We used a machine-learned model to estimate what the named method would give for every value below; these are not calculations or measurements. Some random noise has been added.

Entry for the (N(i)–S(Ge)) defect complex in zinc-blende SiGe (F-43m, ordered alloy structure): ML-predicted HSE06 E_b (neutral defects, isolated defects minus complex) = 2.38 eV.
Method: ML-predicted r²SCAN; property: minimum segregation energy (interface minus semiconductor interior, at the most favourable site); structure: Ga at a site normally held by Si where YGe meets Si (110) (remark: an idealized interface); value: -0.6 eV.
Question: For Ag (111) in contact with W2C (111) across an interface containing 9.2 atoms of Cr per square nanometre (remark: this method has passed no lab check, and failed one on pairs that react), what is the relaxed work of separation (cost per unit area of detaching the film, with the impurity on the more favourable face) in ML-predicted r2SCAN+rVV10? Answer: 2.9 J/m^2.
For As on N's site next to interstitial Mo in wurtzite GaN (P63mc), ML-predicted HSE06 gives the association energy for neutral defects (positive means attraction) as about 1.05 eV.
ML-predicted HSE06 puts the E_bind (neutral pair from neutral constituents, energy cost of separating the pair) for Re_Si–Ptᵢ in Si at about 3.10 eV.
Within ML-predicted HSE06, the capture energy (drop in energy on adding one neutral interstitial to the neutral cluster) for one Cu atom in an interstitial position attached to a monovacancy with three S substituted in its first shell in Si comes to about 2.2 eV.
Density functional theory with ML-predicted r2SCAN+rVV10 puts the impurity-modified work of separation for the interface between Nb (110) and Nb2O5 (111) containing C at a coverage of 0.62 ML (remark: this method failed a lab check: a work of adhesion's change between two substrates) at 2.15 J/m^2.
We consider an extra C atom between lattice sites held at a vacancy decorated with one Bi on adjacent substitutional sites in Ge (remark: all defects neutral), for which the ML-predicted HSE06 interstitial trapping energy is about 3.9 eV.
